Note: every value here is a machine-learned estimate of the named method's result; none was calculated or measured. Some random noise has been added.

The segregation energy that ML-predicted r2SCAN assigns to P at a site normally held by Si at the interface of Si(111) with an overlayer of Yb3Ge5 (remark: an idealized interface) is -0.95 eV.
For a system consisting of an extra Zn atom between lattice sites at the boundary between Si(001) and a film of Nb3Ge (remark: an idealized interface), the ML-predicted r2SCAN interface segregation energy (referenced to the dopant inside the semiconductor, negative if the best interface site attracts it) is -2.22 eV.
The value we adopt for the ML-predicted r2SCAN segregation energy (final minus initial energy as the dopant leaves the semiconductor interior for the best interface site) of the Ti5Si3 (Mn5Si3 type)/Ge(110) interface with substitutional Sb on the Ge site (remark: an idealized interface) is -0.9 eV.
The ML-predicted r2SCAN functional places the segregation energy (energy change on moving the dopant from inside the semiconductor to its most stable interface site) for H at an interstitial site at the interface that Si(110) forms with Sb (remark: an idealized interface) at -0.7 eV.
